Crystal & Symmetry & Case & Theory & Remark & Result \\
\hline
Al2TiO5 & Cmcm & Nb atom occupying a Ti lattice site, optimal growth conditions for forming the defect & ML-r²SCAN with HSE06 band edges & further charges may be stable & formation energy with Fermi level in mid gap -0.11 eV \\
gudmundite (FeSbS) & - & Br atom occupying a S lattice site, optimal growth conditions for forming the defect & ML-r²SCAN with HSE06 band edges & further charges may be stable & formation energy with Fermi level in mid gap 1.74 eV \\
ErVO4 & I41/a & interstitial H & an ML model of the study of a defect (r²SCAN, against HSE06's band edges) & further charges may be stable & defect's formation energy in mid-gap, under the growth that favours it 0.37 eV \\
Cu2Ga2Te3S & C2 & Mg atom occupying a Cu lattice site & an ML model of the study of a defect (r²SCAN+rVV10, against HSE06's band edges) & further charges may be stable & defect's formation energy in mid-gap, under the growth that favours it 1.11 eV \\
BaLaAgS3 & P21/m & S vacancy, in the growth that favours it most & ML-r²SCAN+rVV10 with HSE06 band edges & further charges may be stable & formation energy with Fermi level in mid gap 2.16 eV \\
In7AlAs8 & F-43m & Sn atom occupying an As lattice site, optimal growth conditions for forming the defect & ML-r²SCAN+rVV10 with HSE06 band edges & further charges may be stable & formation energy with Fermi level in mid gap 0.94 eV \\
MgVInCo6S12 & P-1 & Cl on S's site, in the growth that favours it most & ML-r²SCAN with HSE06 band edges & further charges may be stable & formation energy with Fermi level in mid gap 0.57 eV \\
Ca4Al2Si2O11 & C2 & Sn atom occupying a Si lattice site, optimal growth conditions for forming the defect & ML-r²SCAN with HSE06 band edges & further charges may be stable & formation energy with Fermi level in mid gap 1.74 eV \\
Al4In2GePt2O15 & P63mc & S atom occupying an O lattice site, optimal growth conditions for forming the defect & ML-r²SCAN with HSE06 band edges & further charges may be stable & formation energy with Fermi level in mid gap 3.66 eV \\
Bi12SnO20 & I23 & interstitial H & an ML model of the study of a defect (r²SCAN, against HSE06's band edges) & further charges may be stable & defect's formation energy in mid-gap, under the growth that favours it 0.19 eV \\
HfNb3O6 & R-3 & Cl atom occupying an O lattice site, optimal growth conditions for forming the defect & ML-r²SCAN with HSE06 band edges & further charges may be stable & formation energy with Fermi level in mid gap 1.72 eV \\
BiAl2S4 & P4/nnc & interstitial Li, optimal growth conditions for forming the defect & ML-r²SCAN with HSE06 band edges & further charges may be stable & formation energy with Fermi level in mid gap 0.44 eV \\
SrSi7P10 & P1 & Na atom occupying a Sr lattice site, optimal growth conditions for forming the defect & ML-r²SCAN with HSE06 band edges & further charges may be stable & formation energy with Fermi level in mid gap 0.70 eV \\
Al4V2O11 & P-1 & Ni on V's site, in the growth that favours it most & ML-r²SCAN with HSE06 band edges & further charges may be stable & formation energy with Fermi level in mid gap 3.94 eV \\
CdTe2 & Pa-3 & interstitial Cd, in the growth that favours it most & ML-r²SCAN+rVV10 with HSE06 band edges & further charges may be stable & formation energy with Fermi level in mid gap 1.55 eV \\
CdZn3Se4 & P-43m & Fe atom occupying a Zn lattice site, optimal growth conditions for forming the defect & ML-r²SCAN with HSE06 band edges & further charges may be stable & formation energy with Fermi level in mid gap 0.23 eV \\